ML-r2SCAN+rVV10 gives Cd$_{8}$Zn$_{3}$NiTe$_{12}$ [P1, No. 1] a bulk modulus B of 45 GPa.
ML-r2SCAN+rVV10 predicts that InAl7As8 [F-43m] has a bulk modulus B of 75 GPa.
ML-r2SCAN gives CoIn$_{3}$ [I4/mmm, No. 139] a bulk modulus B of 71 GPa.
ML-r2SCAN+rVV10 predicts that CsCdThPS$_{2}$ [Cmcm, No. 63] has a bulk modulus B of 32 GPa.
ML-r2SCAN+rVV10 gives Be$_{2}$ReO(OH)C$_{2}$ [Pmn2$_{1}$, No. 31] a bulk modulus B of 163 GPa.
ML-r2SCAN+rVV10 predicts that NaYO2 [R-3m] has a bulk modulus B of 96 GPa.
ML-r2SCAN predicts that Sc$_{2}$NiPtGa$_{4}$ [Amm2, No. 38] has a bulk modulus B of 125 GPa.
ML-r2SCAN gives MgTaNb$_{2}$ [Cmme, No. 67] a bulk modulus B of 112 GPa.
ML-r2SCAN+rVV10 gives La3YSe6 [R-3] a bulk modulus B of 52 GPa.
ML-r2SCAN+rVV10 gives Pd$_{2}$Au$_{2}$MoTe$_{5}$ [Cmcm, No. 63] a bulk modulus B of 52 GPa.
ML-r2SCAN gives TlBH$_{4}$ [Pmma, No. 51] a bulk modulus B of 15 GPa.
ML-r2SCAN predicts that Pd$_{6}$Au$_{3}$Pb [P2$_{1}$/m, No. 11] has a bulk modulus B of 155 GPa.